Crystal & Symmetry & Case & Functional & Remark & Result \\
\hline
β-Al0.5In0.25Ga1.25O3/β-AlIn0.25Ga0.75O3 on β-Ga2O3(010) & - & - & an ML model of a dielectric-dependent hybrid + spin-orbit coupling & this method failed a lab check & conduction band offset of β-AlIn0.25Ga0.75O3 with respect to β-Al0.5In0.25Ga1.25O3 0.4 eV \\
LaBiOS2 & P4/nmm & (001) surface, from the bulk band edges & ML-HSE06 hybrid DFT & - & VBM depth below vacuum 5.5 eV \\